Estimates, from a fitted model

The room-temperature ML-estimated elastic constant c11 of intermetallic TaMoMn comes to 295 GPa.
The room-temperature ML-estimated elastic constant c11 of Rb0.3Cs0.7I comes to 26.3 GPa.